Calculated results with some random noise added

Q: What does approximate HSE06 give for a nearest-neighbor pair of a V_Al vacancy and substitutional Mg on the Al sublattice in theta-Al2O3 (C2/m) (remark: Mg_Al–v_Al(+2) can rearrange into a lower defect; the host may rearrange around Mg_Al–v_Al(+2); the host may rearrange around Mg_Al–v_Al(+1); Mg_Al–v_Al can rearrange into a lower defect)?
A: The (+2/+1) level measured from the valence band maximum is 1.31 eV.

Task: estimate the approximate HSE06 result for the V_Hf defect adjacent to F on the O sublattice in monoclinic HfO2 (remark: the host may rearrange around F_O–v_Hf(+1); the host may rearrange around F_O–v_Hf(0)).
Answer: transition level above valence band (+1/0) 1.25 eV

Q: What does approximate HSE06 give for the O_N-S_N pair in wurtzite AlN (P63mc)?
A: The ε(+2/0) − E_V is 4.62 eV.